# Predictions of a model fitted to DFT for known or invented materials (not calculations)

We ran ML-r2SCAN on cubic Ag2P2O7 (space group #227) and found that its ΔE_f is -1.4 eV atom⁻¹.
We ran ML-r2SCAN+D4 on monoclinic K2CuGaS3 (space group #12) and found that its ΔE_f is -1.1 eV atom⁻¹.
We ran ML-HSE06 on tetragonal VWO4 (space group #109) and found that its ΔE_f is -2.3 eV atom⁻¹.
We ran ML-r2SCAN+rVV10 on hexagonal Mn3AlAs3 (space group #186) and found that its ΔE_f is -0.4 eV atom⁻¹.
When monoclinic TaPdSi2 (space group #4) is calculated with ML-r2SCAN, the ΔE_f is -0.5 eV atom⁻¹.
When Dy2Hf2Rh3 (space group R-3m) is calculated with ML-r2SCAN, the ΔE_f is -0.8 eV atom⁻¹.
When orthorhombic Zr12Sn3TcO32 (space group #42) is calculated with ML-r2SCAN+rVV10, the ΔE_f is -3.2 eV atom⁻¹.
When RuGa2Al (space group P2/m) is calculated with ML-r2SCAN, the ΔE_f is -0.4 eV atom⁻¹.